ML estimates for possibly hypothetical materials (not first-principles results).

NiMg14CaO16 (Pmmm), calculated at 300 K by ML-r²SCAN+U -> monoisotopic lattice thermal conductivity 24.6 W m⁻¹ K⁻¹